{"compound": "SnSe2", "space_group": "P2/m", "system": "neutral Se vacancy, Se-rich", "method": "ML-r2SCAN meta-GGA", "total magnetic moment change ΔM [Bohr magnetons]": -0.01}
{"compound": "Ge2Ru2Y", "space_group": "No. 139", "system": "neutral Ge-site vacancy, Ge-rich", "method": "ML-r2SCAN meta-GGA", "total magnetic moment change ΔM [Bohr magnetons]": 0.00}
{"compound": "O12Sc6Te", "space_group": "No. 148", "system": "neutral O-site vacancy, O-rich", "method": "ML-r2SCAN meta-GGA", "total magnetic moment change ΔM [Bohr magnetons]": 0.01}
{"compound": "Ag4TiS4", "space_group": "I-42m", "system": "neutral S vacancy, S-rich", "method": "ML-r2SCAN meta-GGA", "total magnetic moment change ΔM [Bohr magnetons]": 0.00}
{"compound": "O2Si", "space_group": "No. 12", "system": "neutral O-site vacancy, O-rich", "method": "ML-r2SCAN+U", "total magnetic moment change ΔM [Bohr magnetons]": 0.00}
{"compound": "AuCu2Mg2Ti2Zn", "space_group": "No. 115", "system": "neutral Cu-site vacancy, Cu-rich", "method": "ML-r2SCAN meta-GGA", "total magnetic moment change ΔM [Bohr magnetons]": 0.00}
{"compound": "CaCd3Ru4S12", "space_group": "No. 204", "system": "neutral S-site vacancy, S-rich", "method": "ML-r2SCAN meta-GGA", "total magnetic moment change ΔM [Bohr magnetons]": 0.01}
{"compound": "Ga5Lu3Se12", "space_group": "No. 230", "system": "neutral Se-site vacancy, Se-rich", "method": "ML-r2SCAN meta-GGA", "total magnetic moment change ΔM [Bohr magnetons]": -0.01}
{"compound": "Mn3P", "space_group": "I-4", "system": "neutral Mn vacancy, Mn-rich", "method": "ML-r2SCAN meta-GGA", "total magnetic moment change ΔM [Bohr magnetons]": 3.26}
{"compound": "LuRuSi", "space_group": "No. 189", "system": "neutral Ru-site vacancy, Ru-rich", "method": "ML-r2SCAN meta-GGA", "total magnetic moment change ΔM [Bohr magnetons]": 0.00}
{"compound": "AlBaCu2", "space_group": "No. 194", "system": "neutral Cu-site vacancy, Cu-rich", "method": "ML-r2SCAN meta-GGA", "total magnetic moment change ΔM [Bohr magnetons]": 0.00}
{"compound": "orthorhombic Al6Mn", "system": "neutral Mn-site vacancy, Mn-rich", "method": "ML-r2SCAN meta-GGA", "total magnetic moment change ΔM [Bohr magnetons]": 1.52}